Machine-learning estimates, not calculations

{"formula": "tetragonal NbAs(001) grown on orthorhombic Nb3B4(001)", "xc": "ML-estimated r2SCAN+rVV10", "ideal work of separation [J m-2]": 4.2}
{"formula": "hexagonal Tc(10-11) grown on B27-TiB(101)", "xc": "ML-estimated r2SCAN+rVV10", "ideal work of separation [J m-2]": 5.1}
{"formula": "orthorhombic ScGe(001) grown on trigonal ZrTe2(0001)", "xc": "ML-estimated r2SCAN+rVV10", "ideal work of separation [J m-2]": 0.8}
{"formula": "orthorhombic Ba2ZnSb2(110) grown on cubic AgBr(111)", "xc": "ML-estimated r2SCAN+rVV10", "ideal work of separation [J m-2]": 1}